# Values estimated by a neural network for real and hypothetical materials (not calculations)

VLa<sub>2</sub>LiO<sub>6</sub> (P-1) was studied in ML-r2SCANh, where its largest site-resolved magnetic moment equals 0.80 Bohr magnetons.
Within ML-r2SCAN, InPd<sub>2</sub>Ce<sub>2</sub> (P4/mbm) is found to have a universal anisotropy index (5G_V/G<sub>R</sub> + K<sub>V</sub>/K<sub>R</sub> − 6) of 0.280.
Within ML-r2SCAN+U, Tc<sub>2</sub>MnCsO<sub>8</sub> (P-1) is found to have an electronic DOS g(E<sub>F</sub>) of 0.296 per eV per atom.
Ba<sub>2</sub>MgLa<sub>2</sub>O<sub>6</sub> (P2<sub>1</sub>/c) was studied in ML-r2SCAN, where its real part of the refractive index equals 2.02.
Rb4CeThI12 (I-4) was studied in ML-r2SCAN+rVV10 shifted to the HSE06 gap, where its estimated absorption onset relative to the band gap equals 0.095 eV.
SnMgAsP (I2<sub>1</sub>2<sub>1</sub>2<sub>1</sub>) was studied in ML-r2SCAN, where its vibrational Helmholtz free energy at 200 K equals 15.5 meV per atom.
Mo<sub>11</sub>Zn<sub>5</sub>Na<sub>6</sub>N<sub>22</sub> (P3m1) was studied in ML-r2SCAN+rVV10, where its interband contribution to ε<sub>2</sub> at 0.5 eV equals 6.9.
Ga<sub>2</sub>SeS<sub>4</sub> (I4/m) was studied in ML-r2SCAN shifted to the HSE06 gap, where its static electronic birefringence equals 0.50.
ZnNa<sub>2</sub>Si<sub>2</sub>O<sub>6</sub> (Fdd2) was studied in ML-r2SCAN, where its maximum longitudinal piezoelectric stress coefficient equals 0.77 C/m2.
CdAg<sub>2</sub>Li (Pmmn) was studied in ML-r2SCAN, where its E<sub>coh</sub> equals 2.27 eV/atom.
Within ML-revTPSS, Ni<sub>5</sub>NaS<sub>8</sub> (P4/mbm) is found to have an E(lowest non-FM order) − E(FM) of 0 meV per magnetic atom.
SnZnAl<sub>8</sub>Sb<sub>2</sub>P<sub>7</sub>N (P-1) was studied in ML-r2SCAN+rVV10 shifted to the HSE06 gap, where its optical constant n at 589 nm equals 3.51.
Zr5Ir6Cu (Immm) was studied in ML-r2SCAN, where its plasma frequency along the direction where it is lowest equals 2.44 eV.
Within ML-r2SCAN+SOC, SnNaTlTe<sub>3</sub> (P-1) is found to have a VB spin-splitting coefficient α of 0.0000 eV Å.
Within ML-r2SCAN, IrYBiO<sub>6</sub> (P-31c) is found to have a bulk/shear modulus ratio of 2.16.
AgNiCa<sub>6</sub>Ba<sub>2</sub> (Fm-3m) was studied in ML-r2SCAN, where its interband contribution to ε<sub>2</sub> at 5 eV equals 2.08.
LaScRh2 (Fm-3m) was studied in ML-r2SCAN, where its electronic DOS g(E<sub>F</sub>) equals 0.443 per eV per atom.
Within ML-r2SCAN+SOC, Tl<sub>2</sub>NaRb<sub>3</sub>H<sub>6</sub> (P-3m1) is found to have a valence-band spin splitting of 0.00 meV.
Within ML-r2SCAN+rVV10, glassy Si<sub>0.62</sub>La<sub>0.21</sub>Zr<sub>0.17</sub>O<sub>1.895</sub> (remark: a learned potential made the glass) is found to have an average nearest-neighbor bond length of 1.989 angstrom.
Within ML-r2SCAN, Ru<sub>2</sub>YAsP (I4mm) is found to have a product of resistivity and mean free path of 15.9 ×10⁻¹⁶ Ω m².
Within ML-r2SCAN, BAu<sub>2</sub> (P6<sub>3</sub>/mmc) is found to have an interband contribution to ε<sub>2</sub> at 1.25 eV of 23.6.
Within ML-r2SCAN, RbHTeOF<sub>4</sub> (P2<sub>1</sub>) is found to have an ionic dielectric constant of 3.87.
the Os (0001)/NaCl (001) interface was studied in ML-r2SCAN+rVV10, where its interfacial spacing d equals 2.80 angstrom.
Ca8Nb5ZnNiAg6 (C2/m) was studied in ML-r2SCAN, where its average interband contribution to Im(ε) in the 800–2500 nm range equals 38.0.
Within ML-r2SCAN, Al<sub>2</sub>Ga<sub>9</sub>Eu<sub>3</sub> (Immm) is found to have a 650 nm reflectance of 59.5 %.
GaScBa<sub>2</sub>S<sub>5</sub> (Cmc2<sub>1</sub>) was studied in ML-HSE06, where its estimated E<sub>g</sub>^dir equals 2.76 eV.
Be<sub>2</sub>MgN<sub>2</sub> (I4/mcm) was studied in ML-r2SCAN, where its IR intensity of the most intense mode equals 1875 km/mol.
Within ML-r2SCAN, TaFeCa<sub>2</sub>O<sub>6</sub> (I4/m) is found to have a width of the widest forbidden frequency range between phonon bands of 110 1/cm.
Within ML-r2SCAN, NiIrPdGa (F-43m) is found to have a normalized volume derivative of the magnetic moment, (V/M)(dM/dV) of 1.65.
Within ML-r2SCAN+rVV10, Bi<sub>3</sub>Cd<sub>5</sub> (Cmmm) is found to have an interband contribution to ε<sub>2</sub> at 1 eV of 50.3.
Sr<sub>5</sub>Ge<sub>2</sub>Si (I4/mcm) was studied in ML-r2SCAN, where its average phonon frequency ⟨ω⟩ equals 113 1/cm.
In<sub>2</sub>Ge (P6<sub>3</sub>/mmc) was studied in ML-r2SCAN, where its width of the photon-energy range with hyperbolic dispersion equals 0.000 eV.